According to ML-r²SCAN+U, BaNiNpO6 (C2) has a shear modulus of 30.6 GPa.